Neither calculated nor measured, every value below is a machine-learned model's estimate of what the named method would find. Some random noise has been added.

Next is a vacancy of Hf next to Ru on Hf's site in HfSiO4 (I41/amd), where ML-predicted HSE puts the binding energy (positive if they attract) (between neutral defects) at about 2.6 eV.
We consider zinc in an interstitial position adjacent to a niobium-on-silicon substitution in zinc-blende Si$_{0.5}$Ge$_{0.5}$ (ordered alloy), for which the ML-predicted HSE binding energy for neutral defects (positive = bound) is 3.0 eV.
The short answer is that the ML-predicted HSE E_b for neutral pair from neutral constituents (isolated defects minus complex) for Li replacing Si neighboring a W interstitial defect in zinc-blende Si₀.₅Ge₀.₅ (F-43m, modeled as an ordered alloy) is 2.28 eV.
We report the ML-predicted r2SCAN+rVV10 work of separation (relaxed separated slabs minus the joined interface, per unit area, with the impurity on its preferred side) for LiTaO3(10-10) (lithium niobate type) covered first with 2.8e14 atoms/cm² of F and then with Rh(111) (remark: this method failed a lab check: a work of adhesion's change between two substrates) as about 1.3 J/m².
Density functional theory with ML-predicted HSE puts the binding energy (positive if they attract) (between neutral defects) for interstitial silver paired with interstitial chromium (Ag$_{\mathrm{i}}$–Cr$_{\mathrm{i}}$) in CuAu-I ordered GaInAs$_2$ (ordered alloy phase) at 0.3 eV.
For Fe at an interstitial site in the interfacial region of Pb/SiGe(110) (remark: an idealized interface), ML-predicted r²SCAN gives the bulk-to-interface segregation energy as about -1.6 eV.
For the Se_{Ge}–B_{Si} complex in zincblende SiGe (ordered alloy), the binding energy Eb (neutral defects, > 0 is attractive) at the ML-predicted HSE level of theory is about 1.2 eV.
Checked the ML-predicted r²SCAN interfacial segregation energy (energy at the preferred interface site, taking the semiconductor interior as zero) for an extra Sc atom between lattice sites at the interface between Y3Si5 (AlB2 type with ordered vacancies) and Ge(110) (remark: an idealized interface) and got about -2.4 eV.
The ML-predicted HSE E_bind (neutral pair from neutral constituents, positive means attraction) for Bi on Zr's site next to Cd on Zr's site in monoclinic ZrO2 (P21/c) is 3.4 eV.
Note that the ML-predicted HSE pair binding energy (positive if bound) for neutral pair from neutral constituents for a pair made of a Cd dopant on a Ti site and the Mn interstitial in tetragonal SrTiO3 is about 4.0 eV.
The short answer is that the ML-predicted HSE binding energy for neutral pair from neutral constituents (energy released on pairing) for N on P's site next to Ti on Ga's site in zinc-blende GaP (F-43m) is 1.57 eV.
With exchange and correlation described by ML-predicted HSE, the binding energy Eb (neutral pair from neutral constituents, energy cost of separating the pair) for Br on Ge's site next to Zr on Ge's site in diamond-cubic Ge (Fd-3m) is 2.4 eV.
For interstitial H at the interface that Si(111) forms with Sc5Si3 (Mn5Si3 type) (remark: an idealized interface), the solute segregation energy (energy with the dopant at its preferred interface site less that with it in the semiconductor) at the ML-predicted r²SCAN level of theory is -1.20 eV.
What does ML-predicted r²SCAN give for the interface segregation energy of Al substituting for Si at the interface of NiGe on SiGe(110) (remark: an idealized interface)? about -0.8 eV.
The ML-predicted HSE functional places the vacancy-dopant cluster binding energy (amount by which the neutral cluster lies below all its isolated neutral parts) for a single B2In2V defect in diamond cubic Si (Fd-3m) at 4.93 eV.
